{"formula": "monoclinic C₁₆H₃₀N₂O₄", "sg": "C2", "xc": "ML-r2SCAN", "static dielectric constant": 3.62}
{"formula": "trigonal ordered Sr₀.₅Ca₀.₅CO₃", "sg": "P321", "xc": "ML-r2SCAN", "static dielectric constant": 7.6}
{"formula": "CdMnFe4O8", "sg": "Pmmm", "xc": "ML-r2SCAN+U and HSE06", "static dielectric constant": 17.1}
{"formula": "trigonal Mg₃FeInN₄", "sg": "P3m1", "xc": "ML-r2SCANh", "static dielectric constant": 14.7}
{"formula": "tetragonal GdBi₃O₆", "sg": "P4₃", "xc": "ML-r2SCAN", "static dielectric constant": 27.7}
{"formula": "tetragonal ErBi₂O₄Br", "sg": "P4/mmm", "xc": "ML-r2SCAN", "static dielectric constant": 23.3}
{"formula": "Sc2GeS5", "sg": "Cmmm", "xc": "ML-r2SCAN and r2SCAN+rVV10", "static dielectric constant": 13.4}
{"formula": "rhombohedral Mg₃Al₃N₅", "sg": "R3m", "xc": "ML-r2SCAN", "static dielectric constant": 9.9}
{"formula": "tetragonal BaLi₂GeS₄", "sg": "I4̄2m", "xc": "ML-r2SCAN+rVV10", "static dielectric constant": 8.8}
{"formula": "monoclinic Y₂Se₃O₁₂", "sg": "C2/c", "xc": "ML-r2SCAN", "static dielectric constant": 8.3}
{"formula": "AgYSnS4", "sg": "Imma", "xc": "ML-r2SCAN", "static dielectric constant": 14.4}
{"formula": "Ca2CuNiGe2RhO11", "sg": "P-1", "xc": "ML-r2SCAN+U and PBEsol+U", "static dielectric constant": 18.4}